Estimates for ideal, clean interfaces

| crystal | method | remark | work of separation [J/m²] |
|---|---|---|---|
| film of Mg2Si(110) on ScPtSb(110) | estimated r²SCAN+rVV10 | - | 2.09 |
| film of ZrSe3(001) on PbTe(100) | estimated r²SCAN+rVV10 | - | 0.33 |
| Fm-3m Ni(111) on P63/mmc Hf(0001) | estimated r²SCAN+rVV10 | - | 4.98 |
| film of PdCoO2(01-12) on cubic GaN(111)A | estimated r²SCAN+rVV10 | this method failed a lab check: work of separation | 2.18 |